Estimates for ideal, clean interfaces

I4/mmm Ca4Sb2O(001) on P2/c MgWO4(11-1) by estimated r2SCAN+rVV10 -> ideal work of separation (W_sep) 0.62 J m-2
film of Fe2P-type Pd2Si(10-10) on monoclinic YTaO4(11-1) by estimated r2SCAN+rVV10 (remark: this method failed a lab check: work of separation) -> ideal work of separation (W_sep) 1.09 J m-2
film of cubic NaBr(100) on rhombohedral RbLuSe2(0001) by estimated r2SCAN+rVV10 -> ideal work of separation (W_sep) 0.19 J m-2
film of CrB-type TaB(010) on tetragonal SnO2(110) by estimated r2SCAN+rVV10 (remark: this method failed a lab check: work of separation) -> ideal work of separation (W_sep) 3.71 J m-2
F-43m InSb(110) on P-4m2 Ga2AsP(100) [zincblende (110)] by estimated r2SCAN+rVV10 -> ideal work of separation (W_sep) 0.69 J m-2
Rh(001) on top of Mo2B(101) by estimated r2SCAN+rVV10 (remark: this method has passed no lab check, and failed one on pairs that react) -> separation work 5.65 J m-2
Fd-3m LaNi2(111) on Fm-3m TbTe(100) by estimated r2SCAN+rVV10 -> ideal work of separation (W_sep) 1.39 J m-2
film of face-centered cubic Au(111) on antifluorite Na2O(111) by estimated r2SCAN+rVV10 (remark: this method failed a lab check: work of separation) -> ideal work of separation (W_sep) 0.68 J m-2
P-43m Cu3NbSe4(110) on Pm-3m SrTiO3(110) by estimated r2SCAN+rVV10 -> ideal work of separation (W_sep) 0.82 J m-2
film of hexagonal Mg(0001) on cubic YPt3(111) by estimated r2SCAN+rVV10 -> ideal work of separation (W_sep) 2.63 J m-2
film of CrB-type NiB(110) on rhombohedral CuInO2(11-20) by estimated r2SCAN+rVV10 (remark: this method failed a lab check: work of separation) -> ideal work of separation (W_sep) 1.83 J m-2
Cmcm FeAl6(001) on P63/mmc Ti3Al(10-10) by estimated r2SCAN+rVV10 -> ideal work of separation (W_sep) 3.83 J m-2
Pm-3m Ni3Si(110) on R-3 ZnPtF6(01-12) by estimated r2SCAN+rVV10 (remark: this method failed a lab check: work of separation) -> ideal work of separation (W_sep) 1.47 J m-2
film of L12 ScRh3(100) on orthorhombic NiGe(001) by estimated r2SCAN+rVV10 -> ideal work of separation (W_sep) 4.01 J m-2
film of B2 NdCd(110) on orthorhombic Ni2Si(100) by estimated r2SCAN+rVV10 -> ideal work of separation (W_sep) 3.14 J m-2
film of tetragonal NiSi3P4(102) on cubic BeS(110) by estimated r2SCAN+rVV10 -> ideal work of separation (W_sep) 0.25 J m-2
film of NaCl-type LiI(111) on hexagonal WS2(0001) by estimated r2SCAN+rVV10 -> ideal work of separation (W_sep) 0.28 J m-2
film of cubic HfW2(111) on β-Li3Sb(110) by estimated r2SCAN+rVV10 (remark: this method failed a lab check: work of separation) -> ideal work of separation (W_sep) 2.29 J m-2
film of cubic AuZn(111) on hexagonal K3Bi(0001) by estimated r2SCAN+rVV10 (remark: this method failed a lab check: work of separation) -> ideal work of separation (W_sep) 1.05 J m-2
film of tetragonal Ni2B(101) on tetragonal LuVO4(110) by estimated r2SCAN+rVV10 (remark: this method failed a lab check: work of separation) -> ideal work of separation (W_sep) 1.09 J m-2
Fm-3m Yb(111) on P4/mbm Ta3B2(100) by estimated r2SCAN+rVV10 -> ideal work of separation (W_sep) 2.45 J m-2
film of monoclinic InTaO4(110) on orthorhombic Rb2ZnCl4(010) by estimated r2SCAN+rVV10 -> ideal work of separation (W_sep) 0.48 J m-2
film of cubic ZnS(111)A on cubic GaP(111)A by estimated r2SCAN+rVV10 -> ideal work of separation (W_sep) 1.09 J m-2
F-43m NbRuSb(100) on I4/mmm Ca4P2O(001) by estimated r2SCAN+rVV10 -> ideal work of separation (W_sep) 1.7 J m-2
film of γ-Ni(111) on hexagonal MoP(10-10) by estimated r2SCAN+rVV10 -> ideal work of separation (W_sep) 4.19 J m-2
film of tetragonal Nb3Si(100) on hexagonal MoP(10-10) by estimated r2SCAN+rVV10 -> ideal work of separation (W_sep) 3.53 J m-2
film of TaN(11-20) (P-62m) on tetragonal CoGa3(001) by estimated r2SCAN+rVV10 -> ideal work of separation (W_sep) 2.37 J m-2
film of hexagonal Ti2InN(0001) on monoclinic ZrTe3(001) by estimated r2SCAN+rVV10 -> ideal work of separation (W_sep) 2.42 J m-2
Ta(110) on top of TaSi2(10−11) by estimated r2SCAN+rVV10 (remark: this method has passed no lab check, and failed one on pairs that react) -> separation work 4.27 J m-2
film of pyrite-type PtAs2(110) on cubic CdSe(110) by estimated r2SCAN+rVV10 -> ideal work of separation (W_sep) 1.02 J m-2
film of cubic ZrN(100) on B1 LuN(100) by estimated r2SCAN+rVV10 (remark: this method failed a lab check: work of separation) -> ideal work of separation (W_sep) 3.65 J m-2
film of cubic TmAu(110) on hexagonal BaNiO3(10-10) by estimated r2SCAN+rVV10 (remark: this method failed a lab check: work of separation) -> ideal work of separation (W_sep) 3.08 J m-2